# Surrogate-model predictions (not calculations)

* Ti(0001)/Ta-terminated Ta₂N(10−11) stack: ML-r2SCAN+rVV10 (remark: this method failed a lab check) ideal work of separation 4.72 J/m²
* zinc aluminum arsenide (Zn₃AlAs₃) (space group #186): ML-r2SCAN+rVV10 electron effective mass 0.184 m0
* sodium copper thorium sulfide (NaCuThS₃) (space group #63): ML-r2SCAN+rVV10 (remark: without LO-TO splitting) top zone-centre optical mode 320 1/cm
* magnesium cadmium oxide (Mg₃CdO₄) (space group #139): ML-r2SCAN, quasi-harmonic to first order direction-averaged linear expansion coefficient α_L(300 K) computed with the r2SCAN functional 12.5 ×10⁻⁶ K⁻¹